Compound & Space group & System & Theory & Change of the net moment by a vacancy [μB] \\
\hline
NaCaPt2Si & C2 & neutral Ca vacancy & ML-DFT-r2SCAN & 0.00 \\